Surrogate-model predictions for possibly hypothetical materials (not first-principles results)

Q: What does ML-r2SCAN give for Cu<sub>2</sub>GaInS<sub>4</sub> in I-42m, No. 121?
A: The average electron effective mass is 0.141 mₑ.

Q: What does ML-r2SCAN give for MnPt<sub>6</sub>Ru(31-2) surface in C2/m, No. 12?
A: The electron work function is 5.33 eV.

Task: estimate the ML-r2SCAN result for crystalline Hf3Nb on amorphous SiO2 (remark: a learned potential made the glass).
Answer: unrelaxed work of separation 3.40 J/m²

Task: estimate the ML-HSE06 with spin–orbit coupling result for the GaAsP (P content 43.75%)/InGaP (In content 62.5%) heterojunction, strained to Al<sub>0.8125</sub>Ga<sub>0.1875</sub>P (110) (remark: this method failed a lab check).
Answer: ΔE<sub>c</sub> (In<sub>0.625</sub>Ga<sub>0.375</sub>P relative to GaAs<sub>0.5625</sub>P<sub>0.4375</sub>) -0.35 eV